# Learned estimates of DFT results for real and hypothetical materials

| Compound | Space group | Theory | Ideal solar cell efficiency for a 0.5 μm thick absorber with direct absorption only [%] |
|---|---|---|---|
| C28H32Cl2MnBr8O2 | P-1 | ML-r²SCAN+rVV10 shifted to the HSE06 gap | 0.2 |
| In5As3S3 | Pmm2 | ML-r²SCAN+rVV10 shifted to the HSE06 gap | 23.7 |
| Ca3Mn9In4O24 | Fmm2 | ML-r²SCAN+U shifted to the HSE06 gap | 15.3 |
| InBa36As7Se27 | I4/mmm | ML-r²SCAN shifted to the HSE06 gap | 28.9 |
| Li6NaCsSi2O8 | C2/m | ML-r²SCAN shifted to the HSE06 gap | 0.0 |
| RuAgBaF7 | Cc | ML-r²SCAN shifted to the HSE06 gap | 6.9 |
| ReCdMn2Y2S8 | P4_122 | ML-r²SCAN shifted to the HSE06 gap | 21.7 |
| C10H10N2O7S2Mg2 | C2/c | ML-r²SCAN+rVV10 shifted to the HSE06 gap | 0.3 |
| RbK2BSe3 | P21/m | ML-r²SCAN+rVV10 shifted to the HSE06 gap | 1.3 |
| Zr2MgS5 | Cmcm | ML-r²SCAN+U shifted to the HSE06 gap | 12.2 |
| ReCuCl4 | P6_3/mmc | ML-r²SCAN+rVV10 shifted to the HSE06 gap | 22.9 |
| TiBr2Cl2 | P2/c | ML-r²SCAN+rVV10 shifted to the HSE06 gap | 2.7 |
| V3MnNaO9 | P2_1/c | ML-r²SCAN+U shifted to the HSE06 gap | 7.7 |
| CsPt(SeO4)2 | P-1 | ML-r²SCAN shifted to the HSE06 gap | 22.9 |
| Ba4CuPtCl2O4 | R-3m | ML-r²SCAN shifted to the HSE06 gap | 10.7 |
| Ca6Y3Sc3B10O30 | P31m | ML-r²SCAN shifted to the HSE06 gap | 0.0 |
| NaBiSbClO4 | P4/mmm | ML-r²SCAN shifted to the HSE06 gap | 0.4 |
| RhSBr | R-3c | ML-r²SCAN+rVV10 shifted to the HSE06 gap | 17.1 |
| ScNaCs2Sb2 | Ibam | ML-r²SCAN+rVV10 shifted to the HSE06 gap | 18.8 |
| TbTaO4 | P2/c | ML-r²SCAN shifted to the HSE06 gap | 0.0 |
| LaTlFr2F6 | Fm-3m | ML-r²SCAN shifted to the HSE06 gap with spin–orbit coupling | 0.0 |
| Sr4Ag2Ge4O13 | R-3 | ML-r²SCAN shifted to the HSE06 gap | 0.1 |
| BeRbBr3 | C2/m | ML-r²SCAN+rVV10 shifted to the HSE06 gap | 0.0 |
| AgNaKI3 | P2_1/m | ML-r²SCAN+rVV10 shifted to the HSE06 gap | 1.1 |
| Hg3Na2S4 | Pbca | ML-r²SCAN shifted to the HSE06 gap | 11.6 |
| Pb2MnNbO6 | I4/mmm | ML-r²SCAN+U shifted to the HSE06 gap | 5.1 |
| TiAg3F9 | P-1 | ML-r²SCAN shifted to the HSE06 gap | 28.3 |
| C10H8CaO11Fe | P2/c | ML-r²SCAN+rVV10 shifted to the HSE06 gap | 4.6 |
| SnCd2SiAs4 | I-4 | ML-r²SCAN+rVV10 shifted to the HSE06 gap | 26.8 |
| Ga5Zn4Al7Ba2O24 | Pca2_1 | ML-r²SCAN shifted to the HSE06 gap | 0.0 |
| SnCO3 | Pnma | ML-r²SCAN shifted to the HSE06 gap | 0.0 |
| BiLaO3 | P-1 | ML-r²SCAN shifted to the HSE06 gap | 0.1 |